Estimates for ideal, clean interfaces

Os(0001) on top of MgB2(10−11) by ML-estimated r²SCAN+rVV10 (remark: this method has passed no lab check, and failed one on pairs that react) → work of separation 3.83 J/m²
TiC(100)/NiSi2(111) by ML-estimated r²SCAN+rVV10 → work of separation 1.95 J/m²
ScGe(010)/AlNbO4(001) by ML-estimated r²SCAN+rVV10 (remark: this method failed a lab check: work of separation) → work of separation 1.04 J/m²
TiTc(100)/Cs(100) by ML-estimated r²SCAN+rVV10 → work of separation 1.02 J/m²
CaMg2Sb2(0001)/ZrOS(100) by ML-estimated r²SCAN+rVV10 → work of separation 1.6 J/m²
Au(001) on top of SnO2(101) by ML-estimated r²SCAN+rVV10 (remark: this method failed a lab check: a work of adhesion's change between two substrates) → work of separation 1.14 J/m²
Ta(111)/Ge2As2Te5(0001) by ML-estimated r²SCAN+rVV10 (remark: this method failed a lab check: work of separation) → work of separation 3.21 J/m²
Hf2Ge(112)/Cu3Al(100) by ML-estimated r²SCAN+rVV10 → work of separation 3.12 J/m²
P63/mcm Hf5Ge3(10-11) on Pa-3 CuS2(110) by ML-estimated r²SCAN+rVV10 → work of separation 4 J/m²
RhSi(110)/SrHfO3(001) by ML-estimated r²SCAN+rVV10 (remark: this method failed a lab check: work of separation) → work of separation 1.58 J/m²
P41212 Ti5Si4(100) on Fm-3m Li2S(111) by ML-estimated r²SCAN+rVV10 (remark: this method failed a lab check: work of separation) → work of separation 1.08 J/m²
P63/mmc Be(0001) on Fd-3m HfMo2(111) by ML-estimated r²SCAN+rVV10 → work of separation 4.3 J/m²
P21/m HfSe3(001) on Ia-3 Ho2O3(110) by ML-estimated r²SCAN+rVV10 → work of separation 0.49 J/m²
PrMg(100)/PtSn(10-10) by ML-estimated r²SCAN+rVV10 → work of separation 2.65 J/m²
C2/c Y2SiO5(11-1) on P21/m In6S7(001) by ML-estimated r²SCAN+rVV10 → work of separation 0.65 J/m²
RhSi(110)/Ag3Sn(100) by ML-estimated r²SCAN+rVV10 → work of separation 1.85 J/m²
VRh3(110)/bcc W(110) by ML-estimated r²SCAN+rVV10 → work of separation 5.23 J/m²
LuIr2(110)/CuGaS2(110) by ML-estimated r²SCAN+rVV10 (remark: this method failed a lab check: work of separation) → work of separation 2.42 J/m²
Pt(001) on top of ZnF2(110) by ML-estimated r²SCAN+rVV10 (remark: this method failed a lab check: a work of adhesion's change between two substrates) → work of separation 0.63 J/m²
LaRh2(110)/Zr3Te(100) by ML-estimated r²SCAN+rVV10 → work of separation 3.53 J/m²
P63/mmc Ru(10-10) on R3m Ga3PO7(11-20) by ML-estimated r²SCAN+rVV10 (remark: this method failed a lab check: work of separation) → work of separation 2.4 J/m²
Bi2Sn2O7(110)/Na3OCl(110) by ML-estimated r²SCAN+rVV10 → work of separation 1.07 J/m²
Pm-3m YZn(110) on P6/mmm YB2(10-11) by ML-estimated r²SCAN+rVV10 → work of separation 2.21 J/m²
Ni(100)/Sc5Ge3(10-10) by ML-estimated r²SCAN+rVV10 → work of separation 4.07 J/m²